Estimates, from a fitted model

# ML-estimated band-gap energy [eV]; ML-estimated Debye characteristic temperature [K]; ML-estimated melting temperature [K]; ML-estimated thermal conductivity κ [W/(m K)]; ML-estimated hardness [GPa]
Cs₂FeAg₀.₂₅Cu₀.₇₅S₄ (No. 70) = 1.2 188 1036 1.1 1.55
RbPSe₂ = 2.0 146 715 1.0 0.81
Rb₂P₂PbO₇ (No. 2) = 4.5 262 1085 1.0 2.56
Rb2AgBi(IBr2)2 = 2.1 131 771 0.31 0.66
Dy3WSe6Cl3 = 1.6 199 1331 0.9 2.42
Y₇CsS₁₁ = 2.3 286 1906 1.8 3.59
Ba₀.₃Sr₁.₇ZnWO₆ (No. 87) = 3.6 357 1907 2.3 7.7
Tl6SeBr4 = 1.9 104 687 0.32 0.290